Estimated by a model fitted to DFT

[ML-estimated HSE06] alpha-quartz SiO2 in P3221, complex of substitutional Be on the Si site and substitutional Sn on the Si site: binding energy (positive means attraction) for (Be_Si–Sn_Si)• from Be_Si• + Sn_Si× = 0.65 eV
[ML-r2SCAN] Si2N2O in Cmc21, I migration by the interstitial mechanism, orthorhombic, charge +1: migration barrier = 0.75 eV
[ML-predicted HSE06] InGaZnO4 in P2/m, complex of substitutional B on the Ga site and substitutional W on the In site, ordered alloy phase (remark: shallow levels aren't counted): (+2/+1) CTL above the VBM = 2.7 eV
[ML-HSE06] tetragonal GeO2, complex of substitutional Ga on the Ge site and the Ni interstitial (remark: shallow levels aren't counted): (+1/0) CTL above the VBM = 2.31 eV
[ML-HSE06] zinc-blende ZnTe, complex of substitutional C on the Te site and substitutional Re on the Zn site: binding energy (positive means attraction) for (C_Te–Re_Zn)′′ from C_Te′′ + Re_Zn× = 0.22 eV
[ML-estimated HSE06] ferroelectric orthorhombic HfO2, complex of substitutional B on the Hf site and substitutional Ta on the Hf site: binding energy (positive means attraction) for (B_Hf–Ta_Hf)•• from B_Hf• + Ta_Hf• = 0.32 eV
[estimated HSE06] rock-salt MgO, complex of substitutional As on the Mg site and substitutional Ca on the Mg site (remark: shallow levels aren't counted): (+3/+2) CTL below the CBM = 4.43 eV
[ML-estimated HSE06] rutile SnO2, complex of substitutional Al on the Sn site and substitutional Ca on the Sn site (remark: shallow levels aren't counted): (+1/0) CTL above the VBM = 0.39 eV